Calculated results with some random noise added

1. Al2O3 (space group C2/m), H migration by the interstitial mechanism, θ-phase, charge -1: approximate HSE06 E_mig along [0 1 0] 1.79 eV
2. rutile titanium dioxide (space group P42/mnm), diffusion of Ti-site Si via Ti vacancies, charge state -4: approximate HSE06 three-dimensional migration energy 1.04 eV
3. hcp ruthenium (space group P63/mmc), diffusion of Ru-site Zr via Ru vacancies: approximate r2SCAN three-dimensional migration energy 2.49 eV
4. tetragonal STO (space group I4/mcm), Ni_i diffusion, charge state +2: approximate r2SCAN (remark: At the highest saddle the closed shell isn't the lowest electronic state; If the spin changes on the way, to 2 unpaired electrons, the barrier in r2SCAN could be as low as 1.77 eV; If the spin changes on the way, to 2 unpaired electrons, the barrier in HSE06 could be as low as 1.78 eV) three-dimensional migration energy 3.29 eV
5. diamond-cubic germanium (space group Fd-3m), Al_i diffusion, charge state +1: approximate r2SCAN three-dimensional migration energy 1.11 eV
6. 4H-silicon carbide (space group P63mc), diffusion of Si-site P via Si vacancies, charge state -2, unpaired electrons: 1: approximate r2SCAN migration barrier within the (0 0 1) plane 3.13 eV
7. ordered zinc-blende SiGe (space group F-43m), Cr_i diffusion, charge state +1, unpaired electrons: 5: approximate r2SCAN three-dimensional migration energy 0.86 eV
8. rutile tin dioxide (space group P42/mnm), N_i diffusion, charge state +1, unpaired electrons: 2: approximate r2SCAN (remark: If the spin changes on the way, to 0 unpaired electrons, the barrier in r2SCAN could be as low as 1.06 eV; If the spin changes on the way, to 0 unpaired electrons, the barrier in HSE06 could be as low as 1.03 eV) E_mig along [1 -1 0] 1.05 eV
9. BeO (space group P63mc), B migration by the interstitial mechanism, wurtzite, charge -1: approximate r2SCAN migration barrier within the (0 0 1) plane 1.31 eV
10. Si (space group Fd-3m), C migration by the vacancy mechanism, diamond-cubic, on Si's site, paired with a vacancy of Si, charge -1, unpaired electrons: 1: approximate r2SCAN three-dimensional migration energy 2.95 eV
11. rutile germania (space group P42/mnm), As_i diffusion, charge state +3: approximate r2SCAN E_mig along [0 1 0] 1.9 eV
12. WSe2 (space group P63/mmc), Al migration by the interstitial mechanism, bulk 2H, charge +1: approximate HSE06 migration barrier within the (0 0 1) plane 0.99 eV